Predictions of a model fitted to DFT.

We ran ML-r2SCAN+rVV10 on non-crystalline TiAlZnOx (Ti:Al:Zn = 44:42:14) (remark: a learned potential made the glass) and found that its Young's modulus E is 132 GPa. When non-crystalline Ge–Si–S (16 at.% Ge, 31 at.% Si and 53 at.% S) is calculated with ML-r2SCAN+rVV10 (remark: a learned potential made the glass), the Young's modulus E is 22.7 GPa. We ran ML-DFT-r2SCAN on a-Ca–Ni–Zr–B (35 at.% Ca, 23 at.% Ni, 23 at.% Zr and 19 at.% B) (remark: a learned potential made the glass; the modulus is about 15% above a fully relaxed glass's) and found that its Young's modulus E is 39.7 GPa. We ran ML-r2SCAN+rVV10 on non-crystalline Si0.598C0.122N0.28:H (18 at.% H, density 2.512 g/cm³) (remark: a learned potential made the glass) and found that its Young's modulus E is 157 GPa. When non-crystalline Al-Si-B-O-N (cation ratio Al:Si:B = 73:21:6, N/(N+O) = 0.5) is calculated with ML-r2SCAN+rVV10 (remark: a learned potential made the glass), the Young's modulus E is 190 GPa. We ran ML-r2SCAN+rVV10 on non-crystalline Ge–Te (34 at.% Ge and 66 at.% Te) (remark: a learned potential made the glass) and found that its Young's modulus E is 22.5 GPa. We ran ML-r2SCAN+rVV10 on non-crystalline Si-Ba-O-N (cation ratio Si:Ba = 85:15, N/(N+O) = 0.71) (remark: a learned potential made the glass) and found that its Young's modulus E is 140 GPa. When a-Ni–Fe–Al (52 at.% Ni, 32 at.% Fe and 16 at.% Al) is calculated with ML-DFT-r2SCAN (remark: a learned potential made the glass; the modulus is about 15% above a fully relaxed glass's), the Young's modulus E is 132 GPa. We ran ML-r2SCAN+rVV10 on non-crystalline Si0.9C0.1:H (30 at.% H, density 1.992 g/cm³) (remark: a learned potential made the glass) and found that its Young's modulus E is 75 GPa. When non-crystalline B0.385C0.615:H (4 at.% H, density 2.531 g/cm³) is calculated with ML-r2SCAN+rVV10 (remark: a learned potential made the glass), the Young's modulus E is 353 GPa. We ran ML-DFT-r2SCAN on non-crystalline Ti–Ba–N (36 at.% Ti, 22 at.% Ba and 42 at.% N) (remark: a learned potential made the glass; the modulus is about 15% above a fully relaxed glass's) and found that its Young's modulus E is 65 GPa. When non-crystalline Sn–Te–S (26 at.% Sn, 19 at.% Te and 55 at.% S) is calculated with ML-r2SCAN+rVV10 (remark: a learned potential made the glass), the Young's modulus E is 24.2 GPa.